Estimates, from a fitted model

Columns: ML-estimated polycrystalline shear modulus [gigapascals]; ML-estimated bulk modulus [GPa]; ML-estimated Debye temperature θ_D [K]; ML-estimated thermal conductivity κ [W/m·K]
La3Si2, 29.9 56 237 1.28
TiNbPd, 53 167 304 21.7
Mg1.95Ca0.05Ge, 45.6 53 474 4.50
Ag2Ga0.05Ge0.95Pt3, 45.1 182 220 28.4
CSeTi2, 108 172 621 21.2
Zr0.92Ti0.08C0.94, 168 220 704 27.3